Rough figures, taken from calculations and perturbed at random.

Approximate HSE06 predicts the ΔE_seg (bulk Si → interface) for Sb in place of Si at the interface of GaP on Si(001) (1.69×10¹⁴ per cm²) to be 0.0 eV.
In this work, the CBO (In₀.₅Al₀.₅As − In₀.₅Ga₀.₅As) for the In₀.₅Al₀.₅As/In₀.₅Ga₀.₅As(001) heterojunction at the approximate r2SCAN level is 0.72 eV.
Applied to the Cr–vacancy pair moving on the Ta sublattice in WC-type NTa, approximate r2SCAN gives the highest solute-jump saddle-point energy E_sp as about 2.77 eV.
The approximate HSE06+SOC functional places the ΔSBH for electrons for B for Si in plane 4 (site 1, with 4 Si as neighbours) at a contact of amorphous Ni0.50Si0.50 on Si, sample 4 at about 0.71 eV.
The change in band offsets (germanium relative to silicon) for Pb in place of Ge or Si at the interface of Ge on Si(110) (1.59×10¹⁴ per cm²), according to approximate r2SCAN, is 0.0 eV.
What does approximate HSE06 give for the pair binding energy (Hf_Al⁰ + La_Al⁰ -> (Hf_Al–La_Al)⁰, positive if bound) of a Hf atom occupying an Al lattice site next to a La atom occupying an Al lattice site (HfAl–LaAl) in α-Al₂O₃? about 0.4 eV.
For a film of hafnium (0001) on calcium oxide (001), we find the approximate r²SCAN+rVV10 with HSE06 band edges φ_Bn to be 0.97 eV.
The approximate HSE06 data give the pair binding energy (neutral defects, positive if bound) for Al on Ge's site next to Al on Ge's site in α-quartz GeO2 (P3121) (remark: the host may rearrange around Al_Ge–Al_Ge(0)) as about 0.8 eV.
For the pair binding energy (neutral defects, positive if bound) of a F atom occupying a C lattice site next to interstitial O (F_C–Oᵢ) in 4H-CSi, approximate HSE06 yields 5.02 eV.
